Properties predicted by machine learning for known or invented materials (not simulated directly)

At the ML-r2SCAN with HSE06 band edges level, a native Sr interstitial in Sr5SeS4 [C2/m] (growth conditions giving the lowest defect formation energy) (remark: further charges may be stable) shows a defect formation energy E^f for a mid-gap Fermi level of 2.04 eV.